Estimates for ideal, clean interfaces

Pd2Ge(11-21)/YPd3(111)
functional: ML-predicted r2SCAN+rVV10
work of separation: 3.02 J/m²

Re(0001) deposited on NbSi2(0001) (C40 type)
functional: ML-predicted r2SCAN+rVV10
remark: this method has passed no lab check, and failed one on pairs that react
work of separation: 4.54 J/m²

Pd4S(110)/NiO(100)
functional: ML-predicted r2SCAN+rVV10
remark: this method failed a lab check: work of separation
work of separation: 1.67 J/m²

Pnma TiB(101) on P4/mmm TaRu(101)
functional: ML-predicted r2SCAN+rVV10
work of separation: 4.81 J/m²

LaRh2(111)/Mo2GaC(0001)
functional: ML-predicted r2SCAN+rVV10
work of separation: 3.29 J/m²

ZrAl3(001)/Zr5Ge3(10-10)
functional: ML-predicted r2SCAN+rVV10
work of separation: 3.39 J/m²

ScB2(11-20)/SrAl4O7(100)
functional: ML-predicted r2SCAN+rVV10
remark: this method failed a lab check: work of separation
work of separation: 1.32 J/m²

Sr2TiO4(001)/ZnAl2O4(100)
functional: ML-predicted r2SCAN+rVV10
work of separation: 2.04 J/m²

Bi(0001)/GaSb(111)A
functional: ML-predicted r2SCAN+rVV10
remark: this method failed a lab check: work of separation
work of separation: 0.5 J/m²

F-43m ScNiSb(110) on F-43m DyNiSb(110)
functional: ML-predicted r2SCAN+rVV10
work of separation: 2.84 J/m²

Ni3Ge(100)/Cu2HgGeS4(001)
functional: ML-predicted r2SCAN+rVV10
remark: this method failed a lab check: work of separation
work of separation: 2.82 J/m²

FeNi(001)/SrGa4(112)
functional: ML-predicted r2SCAN+rVV10
work of separation: 2.57 J/m²

Pb(111) deposited on WO3(010) (monoclinic tungsten trioxide type)
functional: ML-predicted r2SCAN+rVV10
remark: this method failed a lab check: a work of adhesion's change between two substrates
work of separation: 0.47 J/m²

Sc5Ge3(10-10)/Nb(110)
functional: ML-predicted r2SCAN+rVV10
work of separation: 3.67 J/m²

Mo3Te4(10-11)/V3Sb(100)
functional: ML-predicted r2SCAN+rVV10
work of separation: 2.23 J/m²

P6/mmm CoSn(0001) on Pm-3m MgPd(100)
functional: ML-predicted r2SCAN+rVV10
work of separation: 3.03 J/m²

LiPb(11-20)/CoSn2(101)
functional: ML-predicted r2SCAN+rVV10
work of separation: 1.06 J/m²

Sn(100) deposited on LiGaO2(010) (β-NaFeO2 type)
functional: ML-predicted r2SCAN+rVV10
remark: this method failed a lab check: a work of adhesion's change between two substrates
work of separation: 0.86 J/m²

Pm-3m SrMnO3(100) on I4/mmm Sr2TiO4(001)
functional: ML-predicted r2SCAN+rVV10
work of separation: 2.99 J/m²

Pm-3m YB6(111) on F-43m BAs(100)
functional: ML-predicted r2SCAN+rVV10
remark: this method failed a lab check: work of separation
work of separation: 1.75 J/m²

AgMg(110) deposited on ZrSi(111) (FeB type)
functional: ML-predicted r2SCAN+rVV10
remark: this method has passed no lab check, and failed one on pairs that react
work of separation: 2.08 J/m²

ZrTe(10-10)/CdP2(110)
functional: ML-predicted r2SCAN+rVV10
remark: this method failed a lab check: work of separation
work of separation: 0.41 J/m²

LaMg3(111)/bcc W(111)
functional: ML-predicted r2SCAN+rVV10
work of separation: 3.31 J/m²

PtSn(10-11)/ThTe(110)
functional: ML-predicted r2SCAN+rVV10
work of separation: 2.58 J/m²